Machine-learning estimates, not calculations

| compound | case | theory | result |
|---|---|---|---|
| zinc oxide | O_i–Be_i complex | ML-estimated HSE06 | binding energy (positive if they attract) (between neutral defects) 0.41 eV |
| zinc-blende ZnS | H_i–Sc_Zn complex | surrogate HSE06 | binding energy (positive if they attract) (Sc_Zn(+1) + H_i(+1) → Sc_Zn–H_i(+2)) -0.25 eV |